Rough figures, taken from calculations and perturbed at random

When the Hf_Al-Si_Al pair in wurtzite AlN is calculated with approximate HSE06, the complex binding energy, Hf_Al(-1) + Si_Al(+1) → Hf_Al–Si_Al(0) is 0.79 eV. When a vacancy on the Si sublattice as a nearest neighbour of interstitial F in diamond cubic Si in Fd-3m is calculated with approximate HSE06, the binding energy (positive if they attract) (Fermi level at mid-gap) is 2.62 eV. We ran approximate HSE06 on aluminum substituting for germanium paired with yttrium at a germanium site in quartz-type GeO2 (remark: Al_Ge–Y_Ge can rearrange into a lower defect; the host may rearrange around Al_Ge–Y_Ge(+2); Y_Ge can rearrange into a lower defect; the host may rearrange around Y_Ge(+2); a lower state of Y_Ge(+2) may be missing) and found that its binding energy (positive if they attract) (Al_Ge(0) + Y_Ge(+2) → Al_Ge–Y_Ge(+2)) is 0.35 eV. We ran approximate HSE06 on a vacant O site as a nearest neighbour of F substituting for O in Hf0.5Zr0.5O2 in hafnia's polar orthorhombic form, with Hf and Zr in alternate (001) planes and found that its fixed-charge binding energy for F_O(+1) + v_O(0) → F_O–v_O(+1) is 0.2 eV. When a nearest-neighbor pair of Ga substituting for Al and Cl at an O site in α-Al2O3 in R-3c is calculated with approximate HSE06 (remark: the host may rearrange around Cl_O(-1); some electrons of Ga_Al(-2) may be the host's own), the pair binding energy for a Fermi level at the conduction band's bottom is 1.48 eV. We ran approximate HSE06 on Mg replacing a Si atom paired with S substituting for C in 4H-SiC in P63mc and found that its binding energy (positive if they attract) (between neutral defects) is 6.31 eV. When B on Si's site next to Zr on Si's site in quartz (SiO2) in P3221 is calculated with approximate HSE06, the binding energy (positive if they attract) (between neutral defects) is 0.42 eV. We ran approximate HSE06 on C on O's site next to Mg on Hf's site in monoclinic HfO2 and found that its energy released by the reaction C_O(+2) + Mg_Hf(-2) → C_O–Mg_Hf(0) is 2.15 eV. We ran approximate HSE06 on the N vacancy as a nearest neighbour of one Ge atom in place of a host Ga atom in wurtzite GaN and found that its charge-conserving binding energy for Ge_Ga(+1) + v_N(+1) → Ge_Ga–v_N(+2) is -0.38 eV. We ran approximate HSE06 on Ge on Zr's site next to Ge on Zr's site in monoclinic ZrO2 in P21/c and found that its reaction energy gain for Ge_Zr(-2) + Ge_Zr(0) → Ge_Zr–Ge_Zr(-2) is 0.42 eV. When Ca on La's site next to Mg on Al's site in rhombohedral LaAlO3 is calculated with approximate HSE06, the energy gain upon Ca_La(0) + Mg_Al(0) → Ca_La–Mg_Al(0) is 0.64 eV. When a Mo vacancy beside a P_S substitution in 2H-MoS2 in P63/mmc is calculated with approximate HSE06 (remark: P_S–v_Mo can rearrange into a lower defect), the stabilization energy of the pair in P_S(-1) + v_Mo(-1) → P_S–v_Mo(-2) is 0.85 eV. We ran approximate HSE06 on N on B's site next to O on N's site in bulk hexagonal BN and found that its binding energy (attraction positive) for N_B(0) + O_N(+1) → N_B–O_N(+1) is 0.77 eV. We ran approximate HSE06 on substitutional N on the O site immediately neighbouring the V_O defect in β-Ga2O3 in C2/m and found that its fixed-charge binding energy (q = +3) is -0.54 eV. We ran approximate HSE06 on the F_O-Mg_In pair in c-In2O3 and found that its reaction energy gain for F_O(+1) + Mg_In(0) → F_O–Mg_In(+1) is 0.32 eV. We ran approximate HSE06 on the S_As substitutional defect directly beside Zn occupying one Ga site in zinc-blende GaAs and found that its binding energy (positive if they attract) (S_As(+1) + Zn_Ga(-1) → S_As–Zn_Ga(0)) is 0.49 eV. When the Sn_Zn substitutional defect with one S atom in place of a host O atom as its nearest neighbour in wurtzite ZnO is calculated with approximate HSE06, the binding energy (positive if they attract) (S_O(0) + Sn_Zn(+2) → S_O–Sn_Zn(+2)) is 0.24 eV.